ML-DFT (r2SCAN) gives MoNbAgO6 in P-31c, #163 an electron effective mass m* of 1.77 mₑ.

ML-hybrid DFT (HSE06) predicts that the (100) surface of AlGeSbO6 in P42nm (from the bulk band edges) has an ionization potential of 9.60 eV.

ML-r2SCAN+U predicts that NiLiBO3 in P-6, #174 has an estimated band gap of 3.40 eV.

ML-hybrid DFT (HSE06) gives GaBe2AgSe4 in I-42m, #121 an ion-clamped dielectric constant of 6.35.